Surrogate-model predictions for real and hypothetical materials (not simulated directly):

We ran ML-r2SCAN+rVV10 with HSE06 band edges on a hexagonal NbN (101̄0)/Nd₂SiO₅ (201̄) (C2/c) stack (remark: this method failed a lab check; 4f levels left out) and found that its Ec − EF at the interface is 3.41 eV. When intermetallic Ta₆WPt₅ in Cmmm, orthorhombic is calculated with ML-r2SCAN, the ΔHf is -0.57 eV atom⁻¹.